Rough figures, taken from calculations and perturbed at random

| Crystal | Space group | System | Theory | Remark | Result |
|---|---|---|---|---|---|
| ZnO | P63mc | C on interstitial sites in the +2 charge state, wurtzite | approximate r2SCAN | - | rate-limiting migration barrier (within the (0 0 1) plane) 1.4 eV |
| SiGe, ordered as zinc blende (the real alloy is random) | - | complex of substitutional P on the Ge sublattice and substitutional P on the Ge sublattice | approximate HSE06 | P_Ge–P_Ge(0) can rearrange into a lower defect; P_Ge–P_Ge can rearrange into a lower defect | binding energy, neutral complex from neutral partners -0.24 eV |
| HfO2 | Pca21 | Ti_Hf-V_O complex | approximate HSE06 | - | binding energy for Ti_Hf(0) + v_O(+2) → Ti_Hf–v_O(+2) 0.4 eV |
| wurtzite GaN | - | Mg on the Ga site beside Ca at a Ga site | approximate HSE06 | the host may rearrange around Ca_Ga–Mg_Ga(+1) | binding energy of the +1 complex 0.99 eV |
| corundum (Al2O3) | - | C_O-Ge_Al complex | approximate HSE06 | C_O–Ge_Al(+3) has rearranged away from the named sites | defect-pair binding energy for C_O(+2) + Ge_Al(+1) → C_O–Ge_Al(+3) 0.12 eV |
| cubic Y2O3 | Ia-3 | vacancy on the Y sublattice paired with N on the O sublattice at nearest-neighbour distance | approximate HSE06 | - | energy lowering upon pairing, N_O(+2) + v_Y(-1) → N_O–v_Y(+1) 5.13 eV |
| bixbyite In2O3 | Ia-3 | Hf substituting for In paired with Mo on the In site | approximate HSE06 | - | binding energy at E_F = the conduction band's bottom -0.23 eV |
| orthorhombic Si2N2O | - | O vacancy | approximate HSE06 | - | CBM-referenced depth of ε(0/-1) 0.73 eV |
| beta-Si3N4 | - | O on N's site next to interstitial O | approximate HSE06 | - | ε(0/-1) above the valence band maximum 1.46 eV |
| 4H-SiC | - | C_Si-O_C complex | approximate HSE06 | - | complex binding energy with E_F at the conduction band's bottom 2.03 eV |
| alpha-quartz SiO2 | P3221 | B substituting for Si paired with a K atom at an interstitial site | approximate HSE06 | - | binding energy (positive if they attract) (between neutral defects) 6.89 eV |
| BAs | - | 0 state of He_int, zinc-blende | approximate HSE06 | - | migration barrier (in all three dimensions) 1.22 eV |
| rhombohedral LaAlO3 | R-3c | N on O's site next to a vacancy of Al | approximate HSE06 | N_O–v_Al(+5) may not be converged; the host may rearrange around v_Al(+2); a lower state of v_Al(+2) may be missing | binding energy for N_O(+3) + v_Al(+2) → N_O–v_Al(+5) 7.07 eV |
| SnO2 | - | Ge on interstitial sites, q = +4, rutile | approximate HSE06 | - | migration energy (along [0 0 1]) 0.04 eV |
| bulk 2H-MoS2 | - | P on S's site next to Ti on Mo's site | approximate HSE06 | - | charge-conserving binding energy for P_S(-1) + Ti_Mo(-1) → P_S–Ti_Mo(-2) -0.31 eV |
| monoclinic Ga2O3 | - | substitutional Zn on the Ga sublattice next to a Zr atom occupying a Ga site | approximate HSE06 | - | charge-neutral pair binding energy 3.7 eV |